Calculated results with some random noise added

{"formula": "zirconium oxide ZrO2", "sg": "#137", "case": "interstitial sodium diffusion, tetragonal, charge state +1", "xc": "approximate r²SCAN", "remark": "With this defect the whole of the smaller supercell can distort from the tetragonal structure, and fall in r2SCAN by 0.2 eV; The lowest form's or the saddle's largest moves, in the smaller cell and then in HSE06, add up to over 0.8 Å, so HSE06's value is less sure", "energy barrier for three-dimensional migration [eV]": 3.34}